Estimated by a model fitted to DFT

We ran surrogate HSE06 on the Ni_i-O_i pair in monoclinic HfO2 (remark: shallow levels aren't counted) and found that its +2/+1 level relative to the VBM is 1.81 eV.